This document contains no calculations or measurements, only machine-learned estimates of what each named method would give. Some random noise has been added.

For interstitial Ag at an interface site in the a-Zn₀.₇Zr₀.₃O₁.₃/Si(001) stack (remark: an idealized interface; a learned potential made the glass), the ML-estimated r2SCAN bulk-to-interface transfer energy (dopant energy at the best interface site minus that in the semiconductor) is -1.62 eV.
If ML-estimated r2SCAN is used for the Sn_Ge substitutional defect at an interface site in the CaGe/Ge(110) stack (remark: an idealized interface), the resulting interface segregation energy (lowest-energy interface site minus semiconductor bulk site) is about -0.4 eV.
In the case of a single In atom replacing Ge at an interface site in the Nb₃Ge/Ge(110) stack (remark: an idealized interface), the segregation energy per atom (most stable interface position minus a position inside the semiconductor) from ML-estimated r2SCAN is about -0.5 eV.
For TiNi₂Ga on SiGe(001) with a single Au interstitial at the interface (remark: an idealized interface), we find the ML-estimated r2SCAN best-site segregation energy (interface minus semiconductor interior) to be -1.5 eV.
When the Nb interstitial at the interface of Si(001) with an overlayer of Al (fcc) (remark: an idealized interface) is treated with ML-estimated r2SCAN, the interfacial segregation energy is about -1.5 eV.
For the B-on-Si substitution located at the Si(001)/WGe₂ (MoSi2 type) boundary (remark: an idealized interface), ML-estimated r2SCAN gives the minimum segregation energy (interface minus semiconductor interior, at the most favourable site) as -0.2 eV.
For one Mg atom in place of a host Ge atom at the interface of RuO₂ on Ge(001) (remark: an idealized interface), we find the ML-estimated r2SCAN bulk-to-interface transfer energy (dopant energy at the best interface site minus that in the semiconductor) to be -4.4 eV.
The entry for In on the Si sublattice at the interface between K and Si(111) (remark: an idealized interface) records the ML-estimated r2SCAN solute segregation energy (energy with the dopant at its preferred interface site less that with it in the semiconductor) as -1.3 eV.
As for the W_i defect at the plane of contact between Er₅Si₃ (Mn5Si3 type) and Si(001) (remark: an idealized interface), the interface segregation energy (lowest-energy interface site minus semiconductor bulk site) with ML-estimated r2SCAN comes out at about -2.58 eV.
The ML-estimated r2SCAN functional places the interface segregation energy (lowest-energy interface site minus semiconductor bulk site) for HfB₂ on Si(001) with a single Cu interstitial at the interface (remark: an idealized interface) at -1.03 eV.
Question: For Hf at an interstitial site at the Si(110) face beneath a layer of MoNi₃ (remark: an idealized interface), what is the minimum segregation energy (interface minus semiconductor interior, at the most favourable site) in ML-estimated r2SCAN? Answer: about -3.17 eV.
Based on ML-estimated r2SCAN, the interface segregation energy (referenced to the dopant inside the semiconductor, negative if the best interface site attracts it) for S occupying one Ge site at the junction of La (fcc) and Ge(001) (remark: an idealized interface) is estimated at -5.4 eV.
